This document contains no calculations or measurements, only machine-learned estimates of what each named method would give. Some random noise has been added.

If estimated DFT (r2SCAN) is used for a single carbon interstitial sitting between the TiGa3 film and the Si (001) surface (remark: an idealized interface), the resulting interface segregation energy is -1.7 eV.
In the estimated DFT (r2SCAN) description of a substitutional magnesium atom where V3Si meets SiGe (110) (remark: an idealized interface), the interfacial dopant segregation energy is -1.2 eV.
For the LaIr2/Si (110) interface with an extra titanium atom between lattice sites (remark: an idealized interface), the dopant segregation energy (best interface site relative to the semiconductor interior, negative if the interface is preferred) at the estimated DFT (r2SCAN) level of theory is about -2.14 eV.
Estimated interfacial dopant segregation energy for an interstitial palladium atom at the buried interface of Sc3Si5-covered SiGe (001) (remark: an idealized interface) (estimated DFT (r2SCAN)): -1.62 eV.
Note on one sulfur atom in place of a host Si atom at the junction of Ta5Si3 and Si (111) (remark: an idealized interface): solute segregation energy (energy with the dopant at its preferred interface site less that with it in the semiconductor) with estimated DFT (r2SCAN) is -2.62 eV.
The segregation energy per dopant atom obtained with estimated DFT (r2SCAN) for one sulfur atom in an interstitial position in the interfacial region of PtGe (MnP type)/Si (001) (remark: an idealized interface) is about -3.48 eV.
We report the estimated DFT (r2SCAN) solute segregation energy (energy with the dopant at its preferred interface site less that with it in the semiconductor) for one nitrogen atom in place of a host Ge atom at the junction of Sc0.9Si0.1O1.55 and Ge (001) (remark: an idealized interface; a learned potential made the glass) as -1.45 eV.
Estimated DFT (r2SCAN) puts the interfacial dopant segregation energy for tin on the Si sublattice at the junction of Zn (hcp) and Si (001) (remark: an idealized interface) at -0.6 eV.
According to estimated DFT (r2SCAN), the dopant segregation energy (best interface site relative to the semiconductor interior, negative if the interface is preferred) for a substitutional aluminum atom at the plane of contact between GdSi2 and Si (110) (remark: an idealized interface) equals -1.3 eV.
In this work, the segregation energy (final minus initial energy as the dopant leaves the semiconductor interior for the best interface site) for scandium at an interstitial site at the Si (001) face beneath a layer of RuO2 (remark: an idealized interface) at the estimated DFT (r2SCAN) level is about -4.1 eV.
At the estimated DFT (r2SCAN) level, the solute segregation energy (energy with the dopant at its preferred interface site less that with it in the semiconductor) for a single arsenic atom replacing Ge at the boundary between Ge (001) and a film of Ni2P (remark: an idealized interface) is -1.09 eV.
The table lists the estimated DFT (r2SCAN) segregation energy (final minus initial energy as the dopant leaves the semiconductor interior for the best interface site) for nitrogen at a site normally held by Si at the plane of contact between HfH2 and Si (001) (remark: an idealized interface) as -2.56 eV.
Evaluating the interface segregation energy for the gallium-on-Si substitution at the interface of MgGa2 (relaxed from COD 1523559) on Si (111) (remark: an idealized interface) with estimated DFT (r2SCAN) gives -0.65 eV.
For a single boron interstitial at the interface that Si (110) forms with WNi4 (remark: an idealized interface), the segregation energy (final minus initial energy as the dopant leaves the semiconductor interior for the best interface site) expected from estimated DFT (r2SCAN) is about -3.1 eV.
The entry for substitutional beryllium at the boundary between Si (001) and a film of Zr2Cu (remark: an idealized interface) records the estimated DFT (r2SCAN) segregation energy per dopant atom as -3.0 eV.
The estimated DFT (r2SCAN) segregation energy per atom (most stable interface position minus a position inside the semiconductor) for bismuth at a site normally held by Si at the Si (110) face beneath a layer of Mg (hcp) (remark: an idealized interface) is -1.5 eV.
